# Values estimated by a neural network for possibly hypothetical materials (not calculations)

When YPaTi4S12 in P6/mmm, hexagonal is calculated with ML-DFT-r2SCAN, the shear modulus is 28 GPa.

When CaMoPb2O6 in C2/c is calculated with ML-r²SCAN+U (remark: without LO-TO splitting), the top optical phonon is 838 cm-1.